Compound; Symmetry; Functional; Unscreened plasma energy of free electrons [eV]
Y2Zn20Ni22Ge6Au3; P-3m1; ML-r2SCAN; 4.1
ordered TaW0.5Mo0.5; P4/mmm; ML-r2SCAN; 7.9
Sc5Au2Sb; I4/mcm; ML-r2SCAN; 2.0
ScRhSi; Pnma; ML-r2SCAN; 2.7
Ag4As3Se8; R-3m; ML-r²SCAN+rVV10; 2.5
Ca3IrIn3Ge2; P-62m; ML-r2SCAN; 3.4
Sc3RuAl3Ba2; P-62m; ML-r2SCAN; 2.4
GePt2O3; P-3m1; ML-r2SCAN; 4.2
Si2Sn2Sb; P2_1/m; ML-r2SCAN; 4.1
CaAl7V2Pt4; C2/m; ML-r2SCAN; 2.8
Y2NiGa9; P4/mmm; ML-r2SCAN; 4.9
Mg2Nb3Pt27; Cmce; ML-r2SCAN; 3.3
La2Al9FeRh4S4; P-3m1; ML-r2SCAN; 2.4
SrPt5Te2; F-43m; ML-r2SCAN; 2.8
PtCuAg3; C2/c; ML-r2SCAN; 6.7
Ca3Pd4Al4; C2/m; ML-r2SCAN; 4.0
Sc4N3; I4/mmm; ML-r2SCAN; 3.3
Sc6SbNi5; Cmmm; ML-r2SCAN; 4.1
Ta2Ti3Ir2Ru2; P2_1/c; ML-r2SCAN; 3.4
La3Pd4Zn7; C2/m; ML-r2SCAN; 3.5
Os2NiTe6; P-31m; ML-r²SCAN+rVV10; 2.4
Y10MgAl28Ag6; I-4m2; ML-r2SCAN; 3.0
TaNbCS2; P3m1; ML-r²SCAN+rVV10; 4.1
CaPdCd; Pnma; ML-r2SCAN; 4.7